Approximate values from a learned model (not first-principles results).

orthorhombic Na2CuMo2O8 (space group Fddd, No. 70), (111) surface plane, from the bulk band edges; ML-HSE06; ionization potential (IP) 7.67 eV
Y2HfO4F2 (space group P-4m2), (001) surface, from the bulk band edges; ML-r2SCAN; ionization potential (IP) 7.50 eV
rhombohedral KIrF6 (potassium hexafluoroiridate(V)) (space group R-3, No. 148), (02-21) surface plane, from the bulk band edges; ML-r2SCAN; ionization potential (IP) 7.30 eV
tetragonal PdCaO2 (space group I4_1/amd, No. 141), (101) surface plane, from the bulk band edges; ML-r2SCAN; ionization potential (IP) 3.53 eV